The following values are all machine-learning estimates of the named functional's results, rather than calculations or measurements. Some random noise has been added.

Going by estimated hybrid DFT (HSE06), the binding energy of the complex (> 0 is attractive) for neutral pair from neutral constituents for a Feᵢ-La_Ge pair in zinc-blende SiGe (an ordered alloy) should be 2.29 eV.
Going by estimated DFT (r2SCAN), the solute segregation energy (energy with the dopant at its preferred interface site less that with it in the semiconductor) for the Ni_i defect at the junction of WGe2 and Si(110) (remark: an idealized interface) should be -1.5 eV.
Going by estimated hybrid DFT (HSE06), the incremental binding energy (separate cluster and interstitial minus the combined complex, all neutral) for interstitial sulfur added to a cluster of two Sn substituted next to a vacancy in Ge (germanium) should be about 2.7 eV.
The entry for the Cr_i defect placed at the NiSi-on-Ge(111) interface (remark: an idealized interface) records the estimated DFT (r2SCAN) segregation energy per atom (most stable interface position minus a position inside the semiconductor) as about -2.86 eV.
As for the S_{Si}–Li_{Si} pair in silicon, the pair binding energy for neutral defects (positive if bound) with estimated hybrid DFT (HSE06) comes out at 3.0 eV.
The estimated DFT (r2SCAN) functional places the separation energy per unit area (after relaxation, impurity kept on the side that minimizes the energy) for IrO2(110) coated with Ir(001), with carbon impurities at 1.1e15 cm⁻² at the boundary (remark: not checked against measurements) at about 2.33 J/m^2.
In this work, the Eb (isolated defects minus complex) for neutral defects for vanadium in an interstitial position neighboring a substitutional Se impurity in diamond cubic Si at the estimated hybrid DFT (HSE06) level is about 0.4 eV.
Q: What is the estimated DFT (r2SCAN) interface segregation energy (lowest-energy interface site minus semiconductor bulk site) for a substitutional selenium atom at the junction of Zn (hcp) and Si(100) (remark: an idealized interface)? A: -2.5 eV.
Applied to the TiAl(101)-on-Al-ended Ti2AlN(0001) interface carrying silicon at a coverage of 0.36 ML (remark: this method has passed no lab check, and failed one on pairs that react), estimated r2SCAN+rVV10 gives the relaxed work of separation as about 2.4 J/m^2.
Using estimated DFT (r2SCAN), we find that the interface segregation energy for an extra sodium atom between lattice sites at the buried interface of Lu (hcp)-covered Si(111) (remark: an idealized interface) is -0.63 eV.
Going by estimated hybrid DFT (HSE06), the E_bind for neutral pair from neutral constituents (energy released on pairing) for a Te-on-F substitution paired with an Al-on-Ca substitution in calcium fluoride (CaF2) (Fm-3m, #225) should be 6.1 eV.
